Estimates, from a fitted model

# ML-estimated band gap [eV]
RbSnCl₀.₂Br₂.₈ 2.24
OsSbS0.7Se0.3 (space group P21/c) 0.87
CsIn(SO₃)₂ 4.82
Sr3CaNb2O9 3.88
TaSnIr₀.₉₅Rh₀.₀₅ 1.69
Fe₀.₉₆V₀.₀₄F₃ 3.27
NaGa(IrO₃)₂ 0.47
BrRb(PSe₄)₂ 2.07
KYb₀.₇₅Nd₀.₂₅P₂O₇ 3.70
Hf₀.₄O₃SrTi₀.₆ 3.37
Ba₂CdTe₀.₇₅Se₀.₂₅O₆ 3.29
TmRbSe2 3.19
Eu1.2Sr1.8In2P4 0.72
NaLaSe₁.₆S₀.₄ 2.96
Ta2H15N6Br7 2.89
GeO (germanous oxide) 1.97
Cd₂.₇₅Be₀.₂₅As₂ 0.38
Nd4AlAsS9 2.32
Nd₃TmS₆ 2.23
AlAs₀.₉₇N₀.₀₃ 2.06
BaCdGeSe₄ 2.55
Sr₅As₄ 0.85
YSBr 3.85
InP₀.₉Sb₀.₁ 1.12
CaSiAg₂Se₄ 1.67
Nd(SmS₂)₂ 2.08
Ba₂LaInTe₅ (space group Cmc2₁) 1.43
Nd₀.₀₆Sb₀.₉₄SeI 1.57
Cs₁₉H₁₉Hg₇Se₁₉As₄O₄ 1.97
Si0.76Ga0.24O2 7.39
ZnSc₂O₄ 5.06
HPbBr₂.₈₉Cl₀.₁₁ 3.39